crystal & functional & remark & unrelaxed work of separation [J m⁻²] \\
\hline
crystalline Nb3W/a-Al2O3 interface, with 2 interfacial O atoms per nm² & ML-DFT-r2SCAN & a learned potential made the glass & 2.6 \\
Cd3W/a-HfSiO4 interface & ML-DFT-r2SCAN & a learned potential made the glass & 0.4 \\
crystalline AgTi/a-Al2O3 interface, with 2 interfacial O atoms per nm² & ML-DFT-r2SCAN & a learned potential made the glass & 2.5 \\
crystalline HfMo/a-HfO2 interface & ML-DFT-r2SCAN & a learned potential made the glass & 3.7 \\
Zn3Ti/a-Al2O3 interface & ML-DFT-r2SCAN & a learned potential made the glass & 1.2 \\
W3Al/a-ZrO2 interface, with 4.5 interfacial O atoms per nm² & ML-DFT-r2SCAN & a learned potential made the glass & 3.4 \\
Os3Tc/a-ZrO2 interface & ML-DFT-r2SCAN & a learned potential made the glass & 2.5 \\
crystalline V3InN4/a-ZrO2 interface & ML-DFT-r2SCAN & a learned potential made the glass & 1.6 \\
AgMn/a-HfO2 interface, with 7 interfacial O atoms per nm² & ML-DFT-r2SCAN & a learned potential made the glass & 2.9 \\
crystalline CuZn on amorphous HfSiO4 & ML-DFT-r2SCAN & a learned potential made the glass & 0.4 \\
W3Os/a-SiO2 interface & ML-DFT-r2SCAN & a learned potential made the glass & 1.7 \\
Ag3Cr/a-Al2O3 interface, with 4.5 interfacial O atoms per nm² & ML-DFT-r2SCAN & a learned potential made the glass & 2.3 \\
RuTi/a-ZrO2 interface & ML-DFT-r2SCAN & a learned potential made the glass & 3.5 \\
MoSi on amorphous SiO2 & ML-DFT-r2SCAN & a learned potential made the glass & 0.5 \\
crystalline vanadium trialuminide/a-Al2O3 interface & ML-DFT-r2SCAN & a learned potential made the glass & 1.5 \\
Mo3Ti/a-HfO2 interface & ML-DFT-r2SCAN & a learned potential made the glass & 3.1 \\
LaMo/a-ZrO2 interface & ML-DFT-r2SCAN & a learned potential made the glass & 3.3 \\
GaNi/a-HfSiO4 interface, with 4.5 interfacial O atoms per nm² & ML-DFT-r2SCAN & a learned potential made the glass & 1.6 \\
Tl3Ca/a-Al2O3 interface & ML-DFT-r2SCAN & a learned potential made the glass & 1.3 \\
W3Pb/a-HfO2 interface, with 4.5 interfacial O atoms per nm² & ML-DFT-r2SCAN & a learned potential made the glass & 2.0 \\
crystalline Ba3ZrC4 on amorphous Al2O3 & ML-DFT-r2SCAN & a learned potential made the glass & 2.2 \\
Y3Mo/a-HfO2 interface & ML-DFT-r2SCAN & a learned potential made the glass & 3.6 \\
PdTa/a-Al2O3 interface & ML-DFT-r2SCAN & a learned potential made the glass & 1.8 \\
Cd3Si/a-ZrO2 interface & ML-DFT-r2SCAN & a learned potential made the glass & 0.8 \\
Y3Cd/a-HfSiO4 interface & ML-DFT-r2SCAN & a learned potential made the glass & 3.0 \\
Mo3Al/a-HfO2 interface & ML-DFT-r2SCAN & a learned potential made the glass & 2.3 \\
PdZr/a-HfSiO4 interface & ML-DFT-r2SCAN & a learned potential made the glass & 2.1 \\
crystalline WAlC2/a-Al2O3 interface & ML-DFT-r2SCAN & a learned potential made the glass & 1.5 \\
AlOs/a-ZrO2 interface & ML-DFT-r2SCAN & a learned potential made the glass & 2.7 \\
crystalline NbVN2/a-ZrO2 interface, with 2 interfacial O atoms per nm² & ML-DFT-r2SCAN & a learned potential made the glass & 3.4 \\
Hf3Si/a-SiO2 interface & ML-DFT-r2SCAN & a learned potential made the glass & 2.5 \\
crystalline WZrC2/a-Al2O3 interface & ML-DFT-r2SCAN & a learned potential made the glass & 1.4 \\